| compound | symmetry | method | remark | result |
|---|---|---|---|---|
| RhO2 on an AlN (000-1) substrate | - | ML-r2SCAN | - | interfacial energy σ -4.48 J m-2 |
| La6Mg5Ag intermetallic | No. 65 | ML-r2SCAN | - | formation energy per atom -0.13 eV per atom |
| β-Al0.75In0.5Ga0.75O3/β-Al1.25In0.25Ga0.5O3 heterojunction grown on β-Al0.25Ga1.75O3(001) | - | an ML model of a dielectric-dependent hybrid+SOC | this method failed a lab check | valence band offset of the first layer with respect to the second layer 0.36 eV |
| Ag (001)/SrF2 (110) | - | ML-r2SCAN+rVV10 | this method failed a lab check | interfacial work of separation 0.44 J m-2 |
| magnesium cadmium telluride (MgCd3Te4) | No. 215 | ML-GW (G0W0@r2SCAN) | - | predicted VBM–CBM gap 2.31 eV |
| Pmmm KAuO2(010) on R-3 HgGeO3(0001), fit 4 | - | ML-r2SCAN+rVV10 with HSE06 band edges | - | valence band offset of the film with respect to the substrate 0.52 eV |
| As (01-12) contact to 1L SnS | - | ML-r2SCAN+rVV10 | - | unrelaxed work of adhesion 0.41 J m-2 |
| melilite Sr2CoSi2O7 | - | ML-r2SCAN+U | - | mh 18.0 m_0 |